At the ML-DFT (r2SCAN) level, the Cr–Ce exchange defect in Cr₂Ce₄Si₅ [Ibam, no. 72] (charge: 0) shows a ΔE for site exchange of a nearby atom pair of 2.30 eV.
At the ML-DFT (r2SCAN) level, the P–Sc exchange defect in NiScP [F-43m, no. 216] (charge: 0) shows a ΔE for site exchange of a nearby atom pair of 7.14 eV.
According to ML-DFT (r2SCAN), the W–La exchange defect in W₂La₂SrBa₃O₁₂ [C2/c, no. 15] (charge: 0) has a ΔE for site exchange of a nearby atom pair of 2.68 eV.
According to ML-DFT (r2SCAN), Co and Si on each other's sites in ScCoSi [Pnma] (charge: 0) has a ΔE for site exchange of a nearby atom pair of 2.47 eV.